A fitted model's guesses for possibly hypothetical materials (not first-principles results).

compound	functional	interface energy [J/m²]
film of RhIn on zinc selenide (110)	ML-r2SCAN	0.96
film of LaZn on silicon(001), with segregated S	ML-r2SCAN	-0.99
film of niobium nitride on silicon(001), with segregated Cl	ML-r2SCAN	0.40
film of platinum silicide on germanium(110)	ML-r2SCAN	0.63
ScNi on 6H-SiC(000-1)	ML-r2SCAN	1.08
film of ScIr2 on c-BN(110)	ML-r2SCAN	3.40
film of NbSn2 on cadmium selenide (10-10)	ML-r2SCAN	0.66
film of platinum ditelluride on cadmium sulfide (10-10)	ML-r2SCAN	0.60
film of AuZn on germanium(111)	ML-r2SCAN	0.59
film of ScRu on AlGaN2(0001)	ML-r2SCAN	0.80
film of iron tetraboride on AlGaAs2(001)	ML-r2SCAN	1.89
film of tungsten digermanide on SiGe(001)	ML-r2SCAN	1.18
ScGa on AlGaN2(0001)	ML-r2SCAN	-0.14
film of dititanium nitride on indium arsenide (001)	ML-r2SCAN	0.65
film of Pd3Pb on silicon(111), with segregated Hf	ML-r2SCAN	-0.64
film of YRh2 on zinc sulfide (001)	ML-r2SCAN	-0.39
Yb on ZnSe(001)	ML-r2SCAN	-4.03
film of HfNi2Si2 on H-terminated diamond(111)	ML-r2SCAN	0.90
film of HfGe on H-terminated diamond(111)	ML-r2SCAN	0.54
film of diplatinum silicide on boron phosphide (110)	ML-r2SCAN	1.54
film of lead on N-terminated diamond(110)	ML-r2SCAN	5.07
film of La3Sn7 on gallium arsenide (110)	ML-r2SCAN	0.12
Nb5Si3 on InGaP2(001)	ML-r2SCAN	0.61
film of PtSn4 on aluminum antimonide (110)	ML-r2SCAN	0.49